Estimates, from a fitted model

# ML-estimated C33 [GPa]; ML-estimated volume per atom [Å³]; ML-estimated characteristic Debye temperature [K]
Os₂PbICl₉: 28.2, 27.8, 130
NdCo₄Cu₂B₂N₂: 305, 10.92, 415
YNi₂CN₂: 304, 11.20, 461
K₄Cl₂O: 39.9, 28.8, 243
SmTeF: 100, 22.3, 255
Eu₀.₁Dy₀.₉: 58, 33.5, 158
Mg₀.₉₈₂Co₀.₀₁₈O₂H₂: 48.9, 8.15, 579
InAl6: 112, 18.04, 335
YFe₂Ge₆Os₄: 355, 15.07, 362
germanium carbide (GeC): 405, 11.92, 741
F₂: 11.0, 15.15, 157
Sr₀.₉₇Mn₀.₀₃O₂H₂: 37.5, 11.58, 336
CoRh₃: 372, 13.24, 451
C2O3: 23.7, 12.28, 275
YNi2Ga2N: 232, 13.86, 369
Mn1.3Sn2.7: 112, 20.2, 260
Ni₀.₀₁Co₀.₉₉B₂: 486, 7.48, 801
Ca₃Al₂MoO₉: 274, 11.06, 647
Sb₀.₉₅Si₀.₀₅: 59, 30.1, 197
CsNa₆ZnB₃O₉: 79, 12.83, 374
ZnIF (space group P4/nmm, no. 129): 27.2, 23.5, 180
LuNd2Fe2CB10: 352, 10.33, 640